# ML estimates for real and hypothetical materials (not simulated directly)

compound & symmetry & system & method & remark & result \\
\hline
Sr7Zn3Ge7O23 & P-421m & Ge on Zn's site, in the growth that favours it most & ML-r²SCAN with HSE06 band edges & further charges may be stable & formation energy with Fermi level in mid gap 0.39 eV \\
Cs3VS4 & Pnma & F on S's site & an ML model of the study of a defect (r²SCAN, against HSE06's band edges, with one trapped carrier's self-interaction removed) & further charges may be stable & defect's formation energy in mid-gap, under the growth that favours it 0.50 eV \\
BeAl$_{5}$SiB$_{3}$N$_{10}$ & C2/c & Al-on-Be antisite defect (Al$_{\mathrm{Be}}$), in the growth that favours it most & ML-r²SCAN with HSE06 band edges & further charges may be stable & formation energy with Fermi level in mid gap -0.26 eV \\
AgGeSiP$_{3}$ & Cm & Zn interstitial (Zn$_{\mathrm{i}}$) & an ML model of the study of a defect (r²SCAN, against HSE06's band edges) & further charges may be stable & defect's formation energy in mid-gap, under the growth that favours it 2.69 eV \\